Properties predicted by machine learning for known or invented materials (not simulated directly):

At the ML-r2SCAN meta-GGA level, a (11$\bar{2}$0)-oriented surface of rhombohedral Ca$_3$Ru$_2$ (space group #148) shows an electron work function of 2.62 eV.

At the ML-r2SCAN meta-GGA level, a (0 1 0)-oriented surface of monoclinic CuGe$_2$Bi$_3$ (space group #9) shows an electron work function of 4.20 eV.

According to ML-r2SCAN meta-GGA, a (10$\bar{1}$1)-oriented surface of trigonal Ti$_{10}$Ga$_6$C (space group #162) has an electron work function of 3.71 eV.

According to ML-r2SCAN meta-GGA, a (2 1 0)-oriented surface of orthorhombic CsN$_2$ (space group #62) has an electron work function of 1.86 eV.